These calculated values have been blurred a little, so none is exact.

Turning to Si migration by the vacancy mechanism in Ti (P63/mmc, hcp, on Ti's site, paired with a vacancy of Ti), the approximate r²SCAN impurity-vacancy binding energy (positive for attraction) amounts to 0.11 eV.
The approximate r²SCAN result for the impurity-vacancy binding energy (positive for attraction) of vacancy-assisted diffusion of substitutional Mo on Au sites in gold is 0.00 eV.
The short answer is that the approximate r²SCAN impurity-vacancy binding energy (positive for attraction) for Ti migration by the vacancy mechanism in Ag (Fm-3m, fcc, on Ag's site, paired with a vacancy of Ag) is about 0.0 eV.
Entry for Ga migration by the vacancy mechanism in Ti (P63/mmc, hcp, on Ti's site, paired with a vacancy of Ti): approximate r²SCAN impurity-vacancy binding energy (positive for attraction) = about -0.02 eV.
For vacancy-assisted diffusion of substitutional Pt on Ag sites in silver, the approximate r²SCAN impurity-vacancy binding energy (positive for attraction) is -0.02 eV.
Property: impurity-vacancy binding energy (positive for attraction); system: vacancy-assisted diffusion of substitutional Si on Pt sites in platinum (remark: The final single points moved r2SCAN's barrier by -0.10 eV, so it depends on the k-points, or on which electronic state a run finds); approximate r²SCAN value: about 0.18 eV.
The approximate r²SCAN number for the impurity-vacancy binding energy (positive for attraction) of vacancy-assisted diffusion of substitutional In on Rh sites in rhodium is about 0.32 eV.
Using approximate r²SCAN, we find that the impurity-vacancy binding energy (positive for attraction) for vacancy-assisted diffusion of substitutional Au on Cu sites in copper is 0.2 eV.
Our approximate r²SCAN estimate of the impurity-vacancy binding energy (positive for attraction) for vacancy-assisted diffusion of substitutional In on Ag sites in silver is 0.12 eV.
The approximate r²SCAN functional places the impurity-vacancy binding energy (positive for attraction) for vacancy-assisted diffusion of substitutional Ga on Ir sites in iridium at about 0.12 eV.
We report the approximate r²SCAN impurity-vacancy binding energy (positive for attraction) for vacancy-assisted diffusion of substitutional Nb on Al sites in aluminum as 0.19 eV.
The approximate r²SCAN prediction for the impurity-vacancy binding energy (positive for attraction) of Mo migration by the vacancy mechanism in Ag (Fm-3m, fcc, on Ag's site, paired with a vacancy of Ag) is 0.02 eV.
Our approximate r²SCAN estimate of the impurity-vacancy binding energy (positive for attraction) for Zn migration by the vacancy mechanism in Mo (Im-3m, bcc, on Mo's site, paired with a vacancy of Mo) is 0.3 eV.
The impurity-vacancy binding energy (positive for attraction) that approximate r²SCAN assigns to vacancy-assisted diffusion of substitutional Ge on Ti sites in titanium (No. 194, hcp) is 0.2 eV.
We consider vacancy-assisted diffusion of substitutional Ru on Au sites in gold, for which the approximate r²SCAN impurity-vacancy binding energy (positive for attraction) is about 0.01 eV.
Approximate r²SCAN puts the impurity-vacancy binding energy (positive for attraction) for vacancy-assisted diffusion of substitutional Al on Nb sites in niobium at about 0.38 eV.
